Surrogate-model predictions

estimated r2SCAN+rVV10 gives cubic LaRh2(100) on top of cubic LiBr(100) (remark: this method failed a lab check: work of separation) a work of separation of 0.7 J/m².

estimated r2SCAN+rVV10 predicts that Fm-3m PtIn2(111) on Pm-3m YMg(100) has a work of separation of 2.5 J/m².

estimated r2SCAN+rVV10 gives Pt(111) on CeO2(110) (fluorite structure) (remark: this method failed a lab check: a work of adhesion's change between two substrates) a work of separation of 1.3 J/m².

estimated r2SCAN+rVV10 predicts that hexagonal YGa2(10-11) on top of tetragonal MgSiAs2(110) (remark: this method failed a lab check: work of separation) has a work of separation of 1.4 J/m².

estimated r2SCAN+rVV10 gives Fe2P-type Pd2Si(10-10) on top of α-Ti2Se(110) a work of separation of 3.4 J/m².

estimated r2SCAN+rVV10 gives hexagonal TaB2(10-11) on top of monoclinic Nb2Se3(10-1) a work of separation of 0.8 J/m².

estimated r2SCAN+rVV10 gives Fm-3m ErAs(100) on I4/mmm ZrAl3(001) a work of separation of 2 J/m².

estimated r2SCAN+rVV10 gives B1 NdTe(100) on top of γ-Ni(111) a work of separation of 2.3 J/m².

estimated r2SCAN+rVV10 predicts that rhombohedral BaSnF6(11-20) on top of tetragonal Ca2ZnN2(001) has a work of separation of 0.7 J/m².

estimated r2SCAN+rVV10 predicts that monoclinic TaAs2(20-1) on top of hexagonal Sc5Ge3(0001) has a work of separation of 2.5 J/m².

estimated r2SCAN+rVV10 predicts that Pm-3m TlCl(110) on F-43m YNiBi(110) has a work of separation of 1.1 J/m².

estimated r2SCAN+rVV10 predicts that tetragonal Ba2CaWO6(101) on top of CaFe2O4-type SrY2O4(100) has a work of separation of 1.2 J/m².

estimated r2SCAN+rVV10 gives cubic HfN(100) on top of monoclinic Y2Si2O7(110) (remark: this method failed a lab check: work of separation) a work of separation of 1.5 J/m².

estimated r2SCAN+rVV10 predicts that ζ-Fe2N-type W2C(101) on top of trigonal Nd2O2Se(0001) (remark: this method failed a lab check: work of separation) has a work of separation of 2.1 J/m².

estimated r2SCAN+rVV10 predicts that R-3m NaYS2(0001) on I41/amd HfSiO4(100) has a work of separation of 0.5 J/m².

estimated r2SCAN+rVV10 predicts that CuPd(110) on PdSi(011) (MnP structure) (remark: this method has passed no lab check, and failed one on pairs that react) has a work of separation of 3.2 J/m².

estimated r2SCAN+rVV10 gives orthorhombic ScSi(111) on top of tetragonal CoPt(001) a work of separation of 4.4 J/m².

estimated r2SCAN+rVV10 gives WC-type ZrTe(10-10) on top of cubic Fe(100) a work of separation of 1.6 J/m².

estimated r2SCAN+rVV10 predicts that B2 NdCd(100) on top of rhombohedral CuRhO2(01-12) (remark: this method failed a lab check: work of separation) has a work of separation of 3.6 J/m².

estimated r2SCAN+rVV10 gives cubic NiAl(110) on top of cubic BaF2(110) (remark: this method failed a lab check: work of separation) a work of separation of 0.5 J/m².

estimated r2SCAN+rVV10 predicts that I4/m Nb4N5(100) on Fm-3m YSb(100) has a work of separation of 1.4 J/m².

estimated r2SCAN+rVV10 gives P21/c Ag2SiS3(001) on Aea2 Si2CN4(100) a work of separation of 0.5 J/m².

estimated r2SCAN+rVV10 gives rhombohedral KNdTe2(10-14) on top of yellow TlI(001) a work of separation of 0.4 J/m².

estimated r2SCAN+rVV10 predicts that tetragonal LuVO4(100) on top of tetragonal YPO4(100) has a work of separation of 1.8 J/m².